In place of calculations or measurements, all entries below give a machine-learned model's estimate of what the named method would yield. Some random noise has been added.

The pair binding energy (energy of the isolated neutral defects minus that of the neutral pair) obtained with ML-estimated HSE06 for C (Fd-3m) with the Zr-on-C substitution sitting right next to an extra Zr atom between lattice sites is 3.61 eV.
For interstitial H with Sb substituting for Se as its nearest neighbour in bulk 2H-WSe2, the binding energy (neutral pair relative to its separate neutral parts, positive if bound) at the ML-estimated HSE06 level of theory is 0.8 eV.
Result for bixbyite Y2O3 containing interstitial Ni and one Ni atom in an interstitial position as nearest neighbours, ML-estimated HSE06 level, defect binding energy (pair and separate parts all uncharged, positive means bound): 1.2 eV.
For the nearest-neighbour configuration of Sb on the B sublattice and Hf occupying one B site in zinc-blende BAs (remark: all defects neutral), the ML-estimated HSE06 pair binding energy is about 1.1 eV.
The value we adopt for the ML-estimated HSE06 pair binding energy (neutral charge states, negative if unbound) of Co occupying one Hf site and the Ga-on-Hf substitution on neighbouring sites in HfSiO4 (I41/amd) is 0.66 eV.
For the complex binding energy (sum of the two neutral formation energies minus that of the neutral pair) of a complex of the C interstitial and substitutional vanadium on the Ga site at nearest-neighbour separation in InGaAs2, ML-estimated HSE06 yields 2.49 eV.
ML-estimated HSE06 | an interstitial Ta atom next to the Ge-on-W substitution in bulk 2H-WS2 (remark: all defects neutral) | pair binding energy | 2.1 eV
With exchange and correlation described by ML-estimated HSE06, the pair dissociation energy (energy needed to split the neutral pair into isolated neutral defects) for the nearest-neighbour pair of Na on the Si sublattice and an extra Al atom between lattice sites in SiC (P63mc) is 5.6 eV.
The ML-estimated HSE06 functional places the neutral-pair binding energy for ZnTe in which the V_Zn defect has captured Pt at an interstitial site at 3.0 eV.
